Surrogate-model predictions

| compound | method | work of separation per unit area [J m⁻²] |
|---|---|---|
| P4/mmm TaRu(101) on Fm-3m Th(111) | ML-estimated r2SCAN+rVV10 | 3.36 |
| cubic Fe(110)/orthorhombic Nb2B3(010) interface | ML-estimated r2SCAN+rVV10 | 4.51 |